Task: estimate the ML-r2SCAN result for manganese niobium cobalt germanide (Mn3Nb21Co2Ge12) (I-4).
Answer: estimated band gap 0.00 eV

Q: What does ML-r2SCAN give for Rh7In3 intermetallic (P2_1/m)?
A: The estimated band gap is 0.00 eV.

Task: estimate the ML-r2SCAN result for Y3Pd intermetallic (Cmcm).
Answer: estimated band gap 0.00 eV

Task: estimate the ML-r2SCAN result for Ni4SiGe3 (P2_1/m).
Answer: estimated band gap 0.00 eV

Task: estimate the ML-r²SCAN+rVV10 result for SnGe2Se3 (P3m1).
Answer: estimated band gap 0.37 eV

Task: estimate the ML-r²SCAN+rVV10 result for Pu3PaAu2I12F6 (R3).
Answer: estimated band gap 0.39 eV

Q: What does ML-r2SCAN give for NaGd2Th3 intermetallic (C2/m)?
A: The estimated band gap is 0.00 eV.

Task: estimate the ML-r²SCAN+rVV10 result for zinc indium telluride (ZnInTe) (P-3m1).
Answer: estimated band gap 0.00 eV